Output of a DFT surrogate for possibly hypothetical materials (not simulated directly).

Calculations on Zn vacancy in CdZnP4 in C2221 (in the growth that favours it most) with ML-r2SCAN+rVV10 with HSE06 band edges (remark: further charges may be stable) yield a formation energy with Fermi level in mid gap of 1.36 eV.